Machine-learning estimates, not calculations

Formula & Symmetry & Case & Functional & Remark & Result \\
\hline
wurtzite GaN & - & nearest-neighbor pair of a Co interstitial and Sn substituting for Ga & ML-predicted HSE06 & - & defect-pair binding energy for Sn_Ga(+1) + Co_i(+2) → Sn_Ga–Co_i(+3) -1.19 eV \\
GaAs & - & Ta_Ga with a neighbouring V_Ga in the -1 charge state, zinc-blende & ML-estimated HSE06 & - & migration energy 2.04 eV \\
cubic Y2O3 & Ia-3 & Cd on Y's site next to Fe on Y's site & ML-predicted HSE06 & shallow levels aren't counted & 0/-1 thermodynamic level (from VBM) 1.42 eV \\
rutile SnO2 & - & C_Sn substitution paired with a Sr atom occupying a Sn site & ML-HSE06 & - & charge-conserving binding energy for C_Sn(0) + Sr_Sn(-2) → C_Sn–Sr_Sn(-2) 1.06 eV \\
cubic GaP & - & single Mo atom replacing Ga paired with the Co_i defect at nearest-neighbour distance & ML-predicted HSE06 & shallow levels aren't counted & location of ε(+2/+1) above the valence band edge 0.61 eV \\
hafnon, HfSiO4 & - & C substituting for O adjacent to a single Fe atom replacing Si & ML-estimated HSE06 & shallow levels aren't counted & -2/-3 ionization level above the VBM 5.02 eV \\
zinc-blende AlAs & - & complex of one H atom in an interstitial position and the F-on-As substitution at nearest-neighbour separation & ML-predicted HSE06 & - & binding energy (positive if they attract) (between neutral defects) 2.25 eV \\
monoclinic HfO2 & P21/c & Mg on Hf's site next to interstitial vanadium (V, which isn't a vacancy) & ML-estimated HSE & - & binding energy (positive if they attract) (Mg_Hf(-2) + vanadium_i(+3) → Mg_Hf–vanadium_i(+1)) 2.57 eV \\
α-quartz SiO2 & P3221 & C at a site normally held by O with the Ag_Si substitutional defect as its nearest neighbour & ML-HSE06 & shallow levels aren't counted & energy of the +2/+1 transition above the valence band top 1.98 eV \\
2H-WS2 & P63/mmc & F on the S sublattice paired with Se occupying one S site at nearest-neighbour distance & ML-predicted HSE06 & - & complex binding energy for total charge +1 0.05 eV \\
diamond & - & La occupying one C site with the Ge-on-C substitution as its nearest neighbour & ML-HSE06 & shallow levels aren't counted & transition level above valence band (+1/0) 3.08 eV \\
BN & F-43m & Be on the B sublattice immediately neighbouring interstitial Li & estimated HSE06 & - & E_B (neutral) 6.94 eV \\
β-Si3N4 & - & Sn on Si's site next to a vacancy of Si & ML-HSE06 & - & binding energy, neutral complex from neutral partners 0.92 eV \\
Pt & - & vacancy-mediated H_Pt (V_Pt partner), fcc & surrogate r2SCAN & - & hopping barrier for long-range diffusion 0.6 eV \\
zinc-blende ZnS & - & Zr_Zn-V_Zn pair [0] & ML-estimated r2SCAN & - & migration barrier 1.65 eV \\
wurtzite AlN & - & nearest-neighbor pair of Zn replacing an Al atom and Mn substituting for Al & ML-estimated HSE06 & shallow levels aren't counted & energy of the +1/0 transition above the valence band top 1.1 eV \\
cubic BAs & - & C atom at an interstitial site beside substitutional O on the As sublattice & ML-HSE06 & - & binding energy for E_F pinned at the valence band's top 1.72 eV \\
α-Al2O3 & R-3c & Hf_Al-W_Al complex & estimated HSE06 & shallow levels aren't counted & transition level below conduction band (-2/-3) 0.41 eV \\
CaF2 & Fm-3m & Zr_Ca-V_Ca pair, q = 0, fluorite-type & ML-estimated r2SCAN & - & migration barrier 2.7 eV \\
wurtzite BeO & - & nearest-neighbor pair of Li on the Be site and C substituting for Be & ML-predicted HSE06 & shallow levels aren't counted & thermodynamic -1/-3 level above the valence band 8 eV \\
TaN & P-6m2 & I migration by the vacancy mechanism, WC-type, on Ta's site, paired with a vacancy of Ta & ML-predicted r2SCAN & - & kinetic barrier to long-range diffusion 3.92 eV \\
bixbyite In2O3 & - & F on O's site next to interstitial O & ML-predicted HSE06 & shallow levels aren't counted & distance of the +1/-1 level below the conduction band 0.97 eV \\
Si2N2O & Cmc21 & nearest-neighbor pair of magnesium replacing a silicon atom and substitutional fluorine on the oxygen sublattice & ML-estimated HSE06 & shallow levels aren't counted & location of ε(+1/0) above the valence band edge 0.58 eV \\
zinc-blende ZnSe & - & H_i-N_i pair & ML-HSE06 & - & binding energy (positive if they attract) (H_i(+1) + N_i(-1) → H_i–N_i(0)) 1.79 eV \\
silicon & - & Cr_i interstitial next to a F_i interstitial & ML-predicted HSE06 & - & complex binding energy for total charge +2 -0.07 eV \\
ZrO2 & - & C_Zr + V_Zr complex with charge -4, monoclinic & surrogate HSE06 & - & kinetic barrier to long-range diffusion 3.98 eV \\
HfZrO4 & Pc & Ag on Zr's site next to Be on Zr's site, an ordered alloy & ML-predicted HSE06 & - & pair binding energy at total charge -2 1.18 eV \\
wurtzite ZnO & - & substitutional Al on the Zn sublattice next to Sb replacing a Zn atom & surrogate HSE06 & - & binding energy of the neutral pair -0.41 eV \\
fluorite CeO2 & - & C on Ce's site next to N on O's site & ML-predicted HSE06 & shallow levels aren't counted & transition level above valence band (+3/-1) 2.04 eV \\
4H-SiC & - & nearest-neighbor pair of a Zn atom occupying a Si site and Be replacing a Si atom & estimated HSE06 & shallow levels aren't counted & 0/-1 level relative to the VBM 0.44 eV \\
InGaZnO4 & P2/m & S_O-Li_i complex, an ordered alloy & surrogate HSE06 & - & binding energy of the +3 complex -0.4 eV \\
CdTe & F-43m & -1 state of B_i, zinc-blende & ML-HSE06 & - & energy barrier for diffusion (excluding formation) 0.9 eV \\